ML-r2SCAN+rVV10 predicts that AsBi in Pmma, No. 51 has a reflectance (450 nm) of 65.6 %.
ML-r2SCAN predicts that BaPd2SnLu in P4/nmm has a reflectance (450 nm) of 35.8 %.
ML-r2SCAN predicts that La2Pt4Sn5 in Fmmm, No. 69 has a reflectance (450 nm) of 48.1 %.
ML-r2SCAN predicts that SrSnGa in Imma, No. 74 has a reflectance (450 nm) of 50.7 %.
ML-r2SCAN predicts that SrPt2P4 in Aea2, No. 41 has a reflectance (450 nm) of 39.3 %.
ML-r2SCAN gives ZrNi4Se in F-43m a reflectance (450 nm) of 53.8 %.
ML-r2SCAN+rVV10 predicts that NiGa2Sb3 in P21, No. 4 has a reflectance (450 nm) of 58.5 %.
ML-r2SCAN predicts that BaZnC in P63/mmc, No. 194 has a reflectance (450 nm) of 29.8 %.
ML-r2SCAN gives ScMgSn4 in Immm, No. 71 a reflectance (450 nm) of 64.2 %.
ML-r2SCAN gives Hf3Rh5 in Pbam, No. 55 a reflectance (450 nm) of 48.3 %.
ML-r2SCAN+rVV10 predicts that Ca2GaBi2 in Cmc21, No. 36 has a reflectance (450 nm) of 49.4 %.
ML-r2SCAN predicts that Al3MoPd9Ru in Cm, No. 8 has a reflectance (450 nm) of 60.0 %.
ML-r2SCAN gives BaSrSn3 in Cmcm a reflectance (450 nm) of 46.1 %.
ML-r2SCAN gives MgTi2ZnGe2 in P4/mbm a reflectance (450 nm) of 47.0 %.
ML-r2SCAN predicts that DyHoGa4Ge4Pt12 in P-6m2 has a reflectance (450 nm) of 49.0 %.
ML-r2SCAN gives TiNbS3 in P21/m, No. 11 a reflectance (450 nm) of 34.1 %.